Surrogate-model predictions

| Compound | Space group | Case | Theory | Remark | Result |
|---|---|---|---|---|---|
| alpha-Al2O3 | R-3c | Na on Al's site next to Sn on Al's site | ML-predicted HSE06 | shallow levels aren't counted | position of the 0/-1 level above the VBM 1.13 eV |
| wurtzite GaN | - | F_i-N_i pair | ML-HSE06 | - | binding energy evaluated at the valence band's top 1.34 eV |
| rutile SnO2 | - | nearest-neighbor pair of a Na_Sn substitution and a Ca atom occupying a Sn site | ML-estimated HSE06 | - | pair binding energy for a Fermi level at the conduction band's bottom -2.16 eV |
| diamond-cubic Ge | - | interstitial O with the S-on-Ge substitution as its nearest neighbour | ML-predicted HSE06 | - | binding energy for S_Ge(+2) + O_i(0) → S_Ge–O_i(+2) 0.46 eV |
| zinc-blende ZnTe | - | In_Zn-Se_Te pair | ML-predicted HSE06 | - | binding energy (attraction positive) for In_Zn(+1) + Se_Te(0) → In_Zn–Se_Te(+1) 0.15 eV |
| LaAlO3 | R-3c | interstitial Nb atoms carrying total charge +2, rhombohedral | estimated HSE06 | - | diffusion barrier 1.85 eV |
| diamond cubic Si | Fd-3m | La_Si-Mn_i pair | ML-predicted HSE06 | - | binding energy at E_F = the valence band's top 0.58 eV |
| bixbyite In2O3 | Ia-3 | Te on the O sublattice in the first coordination shell of Ti on the In sublattice | ML-estimated HSE06 | shallow levels aren't counted | +7/+5 charge-state transition energy above the VBM 0.42 eV |
| tetragonal SrTiO3 | - | first-neighbour pair formed by the Re_Ti substitutional defect and substitutional Zn on the Sr site | surrogate HSE06 | shallow levels aren't counted | ε(-1/-2) − E_V 3.32 eV |
| In0.5Ga0.5As, with In and Ga in alternate (001) planes (the real alloy is mostly random) | - | Al on Ga's site next to Ta on Ga's site | ML-HSE06 | shallow levels aren't counted | ε(+2/+1) above the valence band maximum 0.37 eV |
| wurtzite ZnO | - | Hf on Zn's site next to interstitial Na | surrogate HSE06 | - | binding energy evaluated at the valence band's top -0.97 eV |
| 4H-SiC | P63mc | C_i-Li_i complex | estimated HSE06 | shallow levels aren't counted | CBM-referenced depth of ε(+1/0) 1.5 eV |
| HfZrO4 | Pc | Si on Zr's site next to interstitial Fe, an ordered alloy | ML-HSE06 | - | binding energy of the 0 complex 0.91 eV |
| wurtzite AlN | - | Cl_N-Zr_Al complex | ML-predicted HSE06 | - | binding energy (positive if they attract) (Cl_N(+2) + Zr_Al(+1) → Cl_N–Zr_Al(+3)) -1.13 eV |
| fluorite CeO2 | - | nearest-neighbor pair of Zr at a Ce site and N replacing an O atom | surrogate HSE06 | - | binding energy of the complex formed via N_O(-1) + Zr_Ce(0) → N_O–Zr_Ce(-1) 0.26 eV |
| diamond | - | complex of Li on the C site and a F atom at an interstitial site | ML-HSE06 | shallow levels aren't counted | position of the -3/-4 level above the VBM 5.18 eV |
| 2H-WS2 | P63/mmc | Y substituting for W next to Hf occupying one W site | ML-HSE06 | shallow levels aren't counted | E(-1/-2) − E_VBM 0.66 eV |
| cubic BN | - | substitutional sulfur on the nitrogen sublattice beside substitutional lithium on the boron sublattice | ML-HSE06 | - | energy released by the reaction Li_B(-2) + S_N(+1) → Li_B–S_N(-1) 1.84 eV |
| hexagonal La2O3 | - | Fe at a La site paired with interstitial H | surrogate HSE06 | shallow levels aren't counted | energy of the -2/-4 transition above the valence band top 4.95 eV |
| SiGe, ordered as zinc blende (the real alloy is random) | - | oxygen in place of one silicon atom next to a sodium interstitial | ML-HSE06 | - | complex binding energy for total charge -1 1.5 eV |
| beta-Ga2O3 | C2/m | C on Ga's site next to interstitial vanadium (V, which isn't a vacancy) | surrogate HSE06 hybrid DFT | - | binding energy E$_b$ (C$_{Ga}^{+}$ + vanadium$_{i}^{0}$ -> (C$_{Ga}$–vanadium$_{i}$)$^{+}$, > 0 is attractive) 1.69 eV |
| quartz-type GeO2 | - | Mo_Ge-P_Ge complex | ML-estimated HSE06 | shallow levels aren't counted | +3/+2 level, VBM-referenced 1.87 eV |
| monoclinic ZrO2 | - | interstitial Be and F substituting for O side by side | surrogate HSE06 | shallow levels aren't counted | +1/-1 thermodynamic level (from VBM) 4.84 eV |
| α-quartz SiO2 | - | nearest-neighbor pair of a F interstitial and a vacancy on the O site | surrogate HSE06 | - | binding energy at E_F = the valence band's top 1.86 eV |
| monoclinic HfO2 | P21/c | Ca_Hf-Ca_Hf pair | surrogate HSE06 | - | binding energy (positive if they attract) (Ca_Hf(0) + Ca_Hf(0) → Ca_Hf–Ca_Hf(0)) 0.58 eV |
| anatase TiO2 | I41/amd | extra Ni atom between lattice sites and Ca at a site normally held by Ti side by side | ML-HSE06 | shallow levels aren't counted | depth of the +3/+2 level below the CBM 3.08 eV |
| 2H-MoS2 | P63/mmc | Ca_Mo-Mo_S complex | ML-predicted HSE06 | - | equilibrium binding energy at the valence band's top 1.28 eV |
| zinc-blende GaAs | - | Li atom at an interstitial site beside an As vacancy | estimated HSE06 | - | energy released by the reaction v_As(+1) + Li_i(+1) → v_As–Li_i(+2) 0.24 eV |
| GaP | - | -1 state of I(i), zinc-blende | estimated HSE06 | - | migration barrier 1 eV |
| MgO | Fm-3m | C_Mg-Mn_i pair | ML-HSE06 | - | complex binding energy, C_Mg(-2) + Mn_i(0) → C_Mg–Mn_i(-2) 3.84 eV |